ML estimates for possibly hypothetical materials.

monoclinic MgBa2Si2O7 by ML-r²SCAN -> electronic dielectric constant 2.85
Li8SrBa3Te8 in No. 162 by ML-r²SCAN -> CBM effective mass 0.52 m_0
Be6Zn3Sn6C4N2 in Imm2 by ML-r²SCAN -> predicted E_g 0.00 eV
Lu2MgSb2Te in Immm by ML-r²SCAN -> shear modulus G 35.1 GPa
SrCu2SiS4 in No. 121, copper–strontium anti-site defect pair, charge: 0 by ML-r²SCAN+rVV10 -> E_f (close antisite pair) 2.43 eV
bilayer of TiCuTe2Se6 by ML-r²SCAN+rVV10 (remark: this method failed a lab check) -> work of separation W_sep 0.337 J/m2
amorphous 60.7ZnO·34.6SiO2·4.7Al2O3 by ML-r²SCAN+rVV10 (remark: a learned potential made the glass) -> Young's modulus E 84 GPa
Pr2O2S in No. 164, T/K = 300 by ML-r²SCAN -> lattice contribution to thermal conductivity in the isotopically pure limit 14.6 W/m·K
amorphous 51HfO2·30ZrO2·19BaO by ML-r²SCAN+rVV10 (remark: a learned potential made the glass) -> ΔE_form -3.65 eV atom⁻¹
monolayer PbI2 on ZrN(100) by ML-r²SCAN+rVV10 -> energy per unit area to separate the interface into unrelaxed slabs 1.53 J/m2
SnF4 (001) (I4/mmm)/Pb2ZrTiO6 (110) (I4mm) [perovskite (100)] by ML-r²SCAN+rVV10 (remark: this method failed a lab check) -> W_sep 0.52 J/m2
LuVO4 (100) (I41/amd)/BaAl2O4 (0001) (P6322) by ML-r²SCAN+rVV10 (remark: this method failed a lab check) -> W_sep 1.57 J/m2
Ra2SiO4 in No. 198 by ML-r²SCAN (remark: without LO-TO splitting) -> ω_max(Γ) 926 cm-1
Co3Hf2Sc in No. 123 by ML-HSE -> predicted E_g 0.00 eV
BiCaO3 in No. 58 by ML-HSE -> predicted E_g 1.00 eV
In0.25Ga0.75As0.125Sb0.875/In0.625Al0.3125Ga0.0625As0.6875P0.3125 on GaAs(001) by ML-HSE06 + SOC (remark: this method failed a lab check) -> valence-band offset (first layer minus the second layer) 1.25 eV